Estimates, from a fitted model

For each compound: ML-estimated band gap [eV]; ML-estimated compression modulus [GPa]; ML-estimated room-temperature thermal conductivity [W/(m K)]; ML-estimated volume per atom [Å³ per atom]; ML-estimated hardness H [GPa]
Pb0.67Sn0.2Se0.8Te0.33 (Fm-3m) | 0.20 42.4 0.73 29.7 0.55
PdAu2F12 | 1.90 24.7 1.7 13.60 2.29
CsLaO2 | 4.48 67 1.9 21.2 3.66
Ca5.76AlSn0.24O8 | 5.42 120 4.4 13.44 7.4
BiSnAsSe | 0.25 42.0 0.77 27.5 1.03
VSnF9 | 4.03 16.6 1.4 14.36 1.95
Sr2Cu2HfS5 | 1.66 61 1.0 20.7 2.70
Ba2SmIn0.95Sc0.05Te5 | 1.32 32.5 0.58 35.7 1.74
K0.04Na0.96AgS4 | 2.21 24.6 0.9 22.4 1.16
LaMnO4 | 1.74 107 2.7 13.40 6.2
Ba2GdInS5 | 2.90 51 1.0 26.5 2.58
K2Ga2GeS6 | 3.21 23.1 1.3 25.2 2.17
Ba0.11Sr0.89TiO3 | 3.28 164 6.3 12.03 8.7
Dy0.7Gd1.3Mo3O12 | 3.64 73 2.1 15.12 4.54
Ba0.92Y0.08TiO3 | 3.26 124 3.2 12.86 6.9
Ba3Hf0.7Ta1.3Se9 | 1.23 40.9 0.44 27.9 1.92
Ba3TiRhO6 | 1.74 108 1.1 15.29 7.0
CoHgGeSb2As | 0.32 80 1.2 21.6 3.60
CuYb(GeS3)2 | 1.98 43.3 1.6 21.3 3.23
In0.97Ga1.03HgSe4 | 1.73 36.6 1.0 26.6 1.84
Tl2SnTe3 | 0.34 19.4 0.39 33.1 0.78
Sc1.92Fe0.08W3O12 (Pbcn, no. 60) | 3.58 37.2 3.6 17.52 5.3
Na2Bi4Se4O19 | 3.59 71 1.1 14.01 2.86
Ge0.7Sn1.3Sb2Te5 | 0.45 35.0 0.51 31.2 0.66
Ag2.94Cu0.06Te2Pd | 0.31 61 0.30 21.6 0.87
GeS0.5Se1.5 | 2.30 17.6 2.3 27.2 1.76
FeS0.75O0.25 | 0.94 72 3.6 15.61 2.83
Nd2SiO5 (neodymium oxyorthosilicate) | 5.95 112 2.8 14.02 7.1
NaMnFeBiSb2 | 0.08 35.3 1.4 24.1 1.88
Gd0.8Al1.2O3 | 6.27 181 7.7 11.11 14.6
Zn0.95Cd0.05Te | 2.23 49.5 6.4 28.3 1.15
TbCu3Te0.9S2.1 | 1.02 70 1.0 19.34 2.46